Estimates from a network trained on simulations (not first-principles results).

[ML-r2SCAN+rVV10] amorphous In62P38 oxide (remark: a learned potential made the glass): formation energy relative to the pure elements = -2.15 eV per atom
[ML-r2SCAN+rVV10] amorphous Zr20Sb12Ta68 (remark: a learned potential made the glass): formation energy relative to the pure elements = 0.02 eV per atom
[ML-r2SCAN+rVV10] a-InGeAsSe (atomic ratio In:Ge:As:Se = 19:29:25:27) (remark: a learned potential made the glass): formation energy relative to the pure elements = -0.16 eV per atom
[ML-r2SCAN+rVV10] a-Hf–Lu–O (27.6 at.% Hf, 6.9 at.% Lu and 65.5 at.% O) (remark: a learned potential made the glass): formation energy relative to the pure elements = -3.75 eV per atom
[ML-r2SCAN+rVV10] a-Ti–La–Ba–Zr–O (15.9 at.% Ti, 11.5 at.% La, 5.2 at.% Ba, 4.4 at.% Zr and 63 at.% O) (remark: a learned potential made the glass): formation energy relative to the pure elements = -3.55 eV per atom
[ML-r2SCAN+rVV10] amorphous Ge53Ca47 oxide (remark: a learned potential made the glass): formation energy relative to the pure elements = -2.43 eV per atom
[ML-r2SCAN+rVV10] a-Al–B–Si–Y–O (13.2 at.% Al, 11.3 at.% B, 11.7 at.% Si, 1.5 at.% Y and 62.3 at.% O) (remark: a learned potential made the glass): formation energy relative to the pure elements = -2.94 eV per atom
[ML-r2SCAN+rVV10] a-Hf–Y–O–N (28.1 at.% Hf, 10.4 at.% Y, 41.2 at.% O and 20.3 at.% N) (remark: a learned potential made the glass): formation energy relative to the pure elements = -3.08 eV per atom
[ML-r2SCAN+rVV10] a-SbTeS (atomic ratio Sb:Te:S = 6:19:75) (remark: a learned potential made the glass): formation energy relative to the pure elements = 0.10 eV per atom
[ML-r2SCAN+rVV10] a-Ta–Bi–Ga–O (15.5 at.% Ta, 9.8 at.% Bi, 8.4 at.% Ga and 66.2 at.% O) (remark: a learned potential made the glass): formation energy relative to the pure elements = -2.40 eV per atom
[ML-r2SCAN+rVV10] a-Y–Nb–Bi–O (18.9 at.% Y, 12.3 at.% Nb, 3.9 at.% Bi and 64.9 at.% O) (remark: a learned potential made the glass): formation energy relative to the pure elements = -3.29 eV per atom
[ML-r2SCAN meta-GGA] glassy Co₆₄Sc₂₂Ta₆Zr₈ (remark: a learned potential made the glass): formation energy relative to the pure elements = -0.05 eV per atom
[ML-r2SCAN meta-GGA] a-YPN (atomic ratio Y:P:N = 61:4:35) (remark: a learned potential made the glass): formation energy relative to the pure elements = -1.23 eV per atom
[ML-r2SCAN+rVV10] a-Bi–Ca–O (26.5 at.% Bi, 16.9 at.% Ca and 56.6 at.% O) (remark: a learned potential made the glass): formation energy relative to the pure elements = -1.89 eV per atom
[ML-r2SCAN+rVV10] a-Al–Si–B–O (16.7 at.% Al, 10.6 at.% Si, 10.6 at.% B and 62.1 at.% O) (remark: a learned potential made the glass): formation energy relative to the pure elements = -2.92 eV per atom
[ML-r2SCAN+rVV10] a-Ti–La–Hf–O (17.6 at.% Ti, 11.6 at.% La, 6 at.% Hf and 64.7 at.% O) (remark: a learned potential made the glass): formation energy relative to the pure elements = -3.60 eV per atom